Estimated by a model fitted to DFT

ML-estimated HSE06 run on wurtzite GaN, Al_Ga-Cl_N finished: E_bind (energy cost of separating the pair) for (Al_Ga-Cl_N)^0 formed from Al_Ga^0 + Cl_N^0 = 0.15 eV
surrogate HSE06 run on m-ZrO2, defect pair of carbon on the oxygen site and interstitial vanadium finished: E_bind (energy cost of separating the pair) for (C_O-vanadium_i)^5+ formed from C_O^3+ + vanadium_i^2+ = -0.24 eV
estimated HSE06 run on SiC (F-43m, No. 216), v_C-mediated Sc_C diffusion, 3C, charge state +3 finished: migration barrier = 5.58 eV
ML-estimated HSE06 run on rhombohedral perovskite LaAlO3, Ti_La-Zr_Al (remark: shallow levels aren't counted) finished: charge-state transition level (+/0) referenced to the VBM = 4.34 eV